Machine-learning estimates, not calculations

| crystal | space group | case | functional | remark | result |
|---|---|---|---|---|---|
| ZrSiO4 | I41/amd | vanadium migration by the interstitial mechanism, zircon-type, charge +5 | ML-r2SCAN meta-GGA | - | migration barrier 0.97 eV |
| rutile SnO2 | - | beryllium-on-tin substitution complexed with an iodine-on-oxygen substitution | estimated HSE06 hybrid DFT | - | Eb for (Be_Sn–I_O)^{•••} formed from Be_Sn^{•} + I_O^{••} (positive = bound) 3.43 eV |
| CaF2 | Fm-3m | Be on Ca's site next to Li on Ca's site | ML-estimated HSE06 hybrid DFT | - | Eb for EF at the CBM (positive = bound) -0.4 eV |
| zinc-blende BAs | - | strontium-on-boron substitution complexed with a missing arsenic atom | ML-HSE06 hybrid DFT | - | Eb for (Sr_B–v_As)^{••} formed from Sr_B^{•} + v_As^{•} (positive = bound) 2.54 eV |
| GaAs | - | germanium-on-gallium substitution complexed with vanadium in an interstitial position | ML-HSE06 hybrid DFT | shallow levels aren't counted | ε(1+/0) − Ev 1.19 eV |
| alpha-quartz SiO2 | P3221 | calcium-on-silicon substitution complexed with a zinc-on-silicon substitution | estimated HSE06 hybrid DFT | shallow levels aren't counted | donor ionization energy (1+/0) 6.83 eV |
| monoclinic HfO2 | - | aluminum-on-hafnium substitution complexed with nitrogen in an interstitial position | ML-estimated HSE06 hybrid DFT | - | Eb for neutral defects (positive = bound) 3.05 eV |
| β-Ga2O3 | C2/m | Si on O's site next to Sr on Ga's site | ML-HSE06 hybrid DFT | shallow levels aren't counted | ε(3+/1+) − Ev 2.51 eV |
| theta-Al2O3 | C2/m | Hf on Al's site next to Y on Al's site | ML-HSE06 hybrid DFT | shallow levels aren't counted | ε(1+/0) − Ev 5.42 eV |
| h-BN | P63/mmc | calcium-on-boron substitution complexed with a germanium-on-boron substitution | ML-HSE06 hybrid DFT | shallow levels aren't counted | ε(1+/0) − Ev 1.42 eV |
| anatase TiO2 | I41/amd | tin-on-titanium substitution complexed with a missing titanium atom | ML-predicted HSE06 hybrid DFT | shallow levels aren't counted | ε(0/4-) − Ev 1.89 eV |
| GaP | - | calcium-on-gallium substitution complexed with a copper-on-gallium substitution | ML-HSE06 hybrid DFT | - | Eb for (Ca_Ga–Cu_Ga)′′ formed from Ca_Ga′ + Cu_Ga′ (positive = bound) -0.09 eV |
| InGaZnO4 | P2/m | nitrogen-on-oxygen substitution complexed with a strontium-on-zinc substitution, long-range-ordered alloy | estimated HSE06 hybrid DFT | shallow levels aren't counted | ε(4+/2+) − Ev 1.02 eV |
| HfZrO4 | Pc | Li on Zr's site next to interstitial Cu, an ordered alloy | ML-estimated HSE06 hybrid DFT | - | Eb for Fermi level at the host's own trapped hole's level (positive = bound) 0.87 eV |
| AlAs | - | carbon-on-arsenic substitution complexed with a phosphorus-on-aluminum substitution | ML-HSE06 hybrid DFT | shallow levels aren't counted | ε(1+/0) − Ev 1.49 eV |
| Si2N2O | Cmc21 | Al on Si's site next to As on Si's site | surrogate HSE06 hybrid DFT | - | Eb for (Al_Si–As_Si)′′ formed from Al_Si′ + As_Si′ (positive = bound) -0.51 eV |
| wurtzite ZnO | P63mc | S on O's site next to interstitial N | surrogate HSE06 hybrid DFT | - | Eb for (S_O–N_i)^{••••} formed from S_O^{••} + N_i^{••} (positive = bound) 0.52 eV |
| Cu2O | Pn-3m | Mn migration by the interstitial mechanism, cuprite, charge +1 | ML-estimated HSE06 hybrid DFT | - | migration barrier 0.62 eV |
| InP | - | aluminum-on-indium substitution complexed with fluorine in an interstitial position | ML-HSE06 hybrid DFT | shallow levels aren't counted | Ec − ε(1+/1-) 0.94 eV |
| monoclinic ZrO2 | - | niobium-on-zirconium substitution complexed with copper in an interstitial position | surrogate HSE06 hybrid DFT | shallow levels aren't counted | ε(1+/0) − Ev 4.09 eV |
| Si | - | substitutional platinum impurity complexed with iron in an interstitial position | estimated HSE06 hybrid DFT | shallow levels aren't counted | ε(1+/0) − Ev 0.46 eV |
| rock-salt TiC | - | vacancy-assisted diffusion of substitutional indium on carbon sites | ML-predicted r2SCAN meta-GGA | - | migration barrier 5.75 eV |
| GaN | - | manganese-on-gallium substitution complexed with an yttrium-on-gallium substitution | ML-estimated HSE06 hybrid DFT | shallow levels aren't counted | ε(1+/0) − Ev 0.88 eV |
| 3C-SiC | F-43m | Co on C's site next to interstitial Be | ML-predicted HSE06 hybrid DFT | - | Eb for (Co_C–Be_i)^{••} formed from Co_C^{×} + Be_i^{••} (positive = bound) 1.04 eV |
| AlN | - | cadmium-on-aluminum substitution complexed with a lithium-on-aluminum substitution | ML-estimated HSE06 hybrid DFT | shallow levels aren't counted | ε(2-/3-) − Ev 2.66 eV |
| zinc-blende SiGe | F-43m | Sn on Ge's site next to interstitial C, an ordered alloy | ML-predicted HSE06 hybrid DFT | - | Eb for (Sn_Ge–C_i)^{×} formed from Sn_Ge^{×} + C_i^{×} (positive = bound) 0.26 eV |
| CdTe | - | titanium hopping between interstitial positions, net charge 0 | estimated r2SCAN meta-GGA | - | migration barrier 0.9 eV |
| diamond (C) | - | substitutional vanadium impurity complexed with copper in an interstitial position | ML-HSE06 hybrid DFT | shallow levels aren't counted | ε(1+/0) − Ev 2.33 eV |
| beta-Si3N4 | - | oxygen-on-nitrogen substitution complexed with vanadium in an interstitial position | ML-estimated HSE06 hybrid DFT | shallow levels aren't counted | ε(1+/0) − Ev 3.09 eV |
| cubic Y2O3 | Ia-3 | Sn on Y's site next to interstitial Fe | ML-predicted HSE06 hybrid DFT | shallow levels aren't counted | ε(1-/2-) − Ev 5.33 eV |
| rutile GeO2 | P42/mnm | interstitial Cr next to interstitial vanadium (V, which isn't a vacancy) | ML-predicted HSE06 hybrid DFT | - | Eb for (Cr_i–vanadium_i)^{•} formed from Cr_i^{×} + vanadium_i^{•} (positive = bound) 1.57 eV |
| C-type Sc2O3 | - | missing scandium atom complexed with chromium in an interstitial position | ML-predicted HSE06 hybrid DFT | shallow levels aren't counted | ε(2-/3-) − Ev 5.4 eV |